Properties predicted by machine learning

According to ML-r2SCAN, the (100) surface of GaSbO3 (space group C2/m) has an ionization energy of 5.8 eV.

According to ML-r2SCAN+rVV10, the (100) surface plane of CdMgPbO$_{4}$ (space group #74) has an ionization energy of 6.2 eV.

According to ML-r2SCAN+rVV10, the (120) surface plane of ordered LiI$_{0.25}$Br$_{0.25}$Cl$_{0.5}$ (space group #31) has an ionization energy of 6.9 eV.

According to ML-r2SCAN+rVV10, the (0001) surface of PtTiCl6 (space group P-31c) has an ionization energy of 7.1 eV.

At the ML-r2SCAN+rVV10 level, the (0001) surface plane of BiNaS$_{3}$ (space group #148) shows an ionization energy of 5.9 eV.

At the ML-r2SCAN+rVV10 level, the (010) surface plane of La$_{2}$Se$_{2}$S (space group #72) shows an ionization energy of 5.4 eV.

According to ML-r2SCAN, the (01$\bar{1}$1) surface plane of PbHf$_{2}$O$_{6}$ (space group #164) has an ionization energy of 7.0 eV.

At the ML-r2SCAN level, the (001) surface plane of AlYK$_{2}$Cs$_{3}$F$_{11}$ (space group #99) shows an ionization energy of 6.1 eV.

According to ML-r2SCAN, the (021) surface plane of MgGd$_{2}$SrO$_{5}$ (space group #62) has an ionization energy of 4.9 eV.

According to ML-r2SCAN, the (100) surface plane of InCa$_{2}$PN$_{4}$ (space group #82) has an ionization energy of 4.0 eV.

According to ML-r2SCAN, the (100) surface plane of UTlRbO$_{4}$ (space group #107) has an ionization energy of 4.7 eV.

According to ML-r2SCAN, the (11$\bar{2}$0) surface plane of Be$_{3}$CuBO$_{5}$ (space group #160) has an ionization energy of 4.6 eV.

According to ML-r2SCAN, the (100) surface of Ni2GaSbO6 (space group Fm-3m) has an ionization energy of 6.2 eV.

At the ML-r2SCAN+U level, the (221) surface plane of Fe$_{2}$TeO$_{6}$ (iron tellurate) (space group #136) shows an ionization energy of 7.2 eV.

According to ML-r2SCAN, the (110) surface plane of Ti$_{2}$Pt$_{2}$Li$_{2}$O$_{9}$ (space group #123) has an ionization energy of 5.9 eV.

According to ML-r2SCAN+rVV10, the (01$\bar{1}$3) surface plane of Zn$_{2}$SrAs$_{2}$ (space group #164) has an ionization energy of 3.9 eV.

According to ML-r2SCAN, the (100) surface plane of GaZnCoGeTeO$_{8}$ (space group #4) has an ionization energy of 5.9 eV.

According to ML-r2SCAN+U, the (110) surface plane of FeTaO$_{4}$ (iron(III) tantalate) (space group #113) has an ionization energy of 7.6 eV.

According to ML-r2SCAN+U+rVV10, the (001) surface plane of Ni$_{2}$Li$_{2}$O$_{3}$ (space group #5) has an ionization energy of 2.8 eV.

According to ML-r2SCAN+rVV10, the (010) surface plane of Al$_{2}$GaSrLiN$_{4}$ (space group #2) has an ionization energy of 3.6 eV.

At the ML-r2SCAN+rVV10 level, the (110) surface of Cu3AgP8 (space group P1) shows an ionization energy of 5.0 eV.

According to ML-r2SCAN+rVV10, the (001) surface plane of LiTaO$_{3}$ (lithium tantalate) (space group #14) has an ionization energy of 7.7 eV.

According to ML-r2SCAN+U, the (10-14) surface of ZnMnO3 (space group R-3c) has an ionization energy of 6.8 eV.

At the ML-r2SCAN+U level, the (01$\bar{1}$4) surface plane of PaPb$_{2}$K$_{3}$O$_{6}$ (space group #164) shows an ionization energy of 4.3 eV.

According to ML-r2SCAN, the (111) surface plane of GeF$_{4}$ (germanium(IV) fluoride) (space group #217) has an ionization energy of 10.3 eV.

According to ML-r2SCAN+rVV10, BaNiO2 (0001) (space group P3_121, trigonal) has an ionization energy of 3.1 eV.

According to ML-r2SCAN+rVV10, the (010) surface plane of Si$_{3}$Sb$_{2}$Se$_{4}$S$_{2}$ (space group #1) has an ionization energy of 5.3 eV.

At the ML-r2SCAN level, the (02-3) surface of CsAgTeS4 (space group P-1) shows an ionization energy of 4.7 eV.

According to ML-r2SCAN+rVV10, the (001) surface plane of K$_{2}$Te (potassium telluride) (space group #62) has an ionization energy of 3.4 eV.

According to ML-r2SCAN+rVV10, the (10$\bar{1}$4) surface plane of LaCsO$_{2}$ (space group #166) has an ionization energy of 3.3 eV.

According to ML-r2SCAN+rVV10, the (10$\bar{1}$) surface plane of SnSr$_{2}$Se$_{4}$ (space group #11) has an ionization energy of 4.5 eV.

At the ML-r2SCAN+rVV10 level, the (100) surface of C2H8Cl3CuN (space group C2/c) shows an ionization energy of 6.2 eV.